Estimates, from a fitted model

Columns: ML-estimated thermal conductivity [W m⁻¹ K⁻¹]; ML-estimated Debye θ [K]; ML-estimated formation enthalpy [eV per atom]; ML-estimated hardness [GPa]
TiMnO4 is 5.8 640 -2.54 10.6
YbMg2P2 is 4.12 380 -1.14 6.0
YAgSeO is 1.73 269 -2.14 2.63
lithium gadolinium tetraphosphate is 2.78 464 -2.80 6.1
ordered Ca0.5Ba0.5H2 [P21, no. 4] is 3.08 337 -0.63 2.58
NaCrMoO5 is 2.79 456 -2.20 6.2
Cu3NbS3.5Se0.5 is 2.84 288 -0.70 3.53